Estimates, from a fitted model

For each compound: ML-estimated thermal conductivity [W/m·K]; ML-estimated shear modulus [GPa]; ML-estimated θ_D [K]
Tl2TiS3 0.59 12.9 163
CdSnP1.8N0.2 3.60 31.1 282
Cs4Sr3Te5 0.94 8.3 126
Dy6NiTe2 2.57 26.5 191
BePd2Se3 4.24 25.6 235
cubic HfGaNi (F-43m, no. 216) 13.1 82 338
monoclinic SrAlGaO4 (P2_1, no. 4) 2.90 44.8 444
BeIn1.98Sc0.02O4 9.5 72 488